Machine-learning estimates for known or invented materials (not calculations):

formula	space group	method	remark	result
ClF3MnRb2	P2_1/c	ML-DFT (r2SCAN)	-	effective hole mass 28.2 m_e
melt-quenched amorphous Ga19.8Zn19.4W2.9O57.9	-	ML-r2SCAN+rVV10	a learned potential made the glass	density ρ 5.55 g/cm3
NaTa0.25Sb0.75O3/PbTiO3 heterojunction grown on KTaO3(001)	-	an ML model of a dielectric-dependent hybrid + SOC	this method failed a lab check	conduction band discontinuity ΔEc (positive if higher in PbTiO3) 0.35 eV
a-ZrCoTaB (atomic ratio Zr:Co:Ta:B = 44:28:5:23)	-	ML-DFT (r2SCAN)	a learned potential made the glass	density ρ 7.50 g/cm3